Estimates, from a fitted model

Columns: ML-estimated Young's modulus [gigapascals]; ML-estimated bulk modulus K [GPa]
GdTa1.7C0.3: 123 108
GdGaTeO6: 175 149
Ta0.63V0.37C: 503 318
Mn3.9Pt0.1N0.95: 219 148
Zr2.3Pd2Sn0.7: 128 139
Zr0.3La0.7: 45.5 34.8
Li2AlB2: 123 68
Ti(RuO)2 (Cmmm, #65): 249 231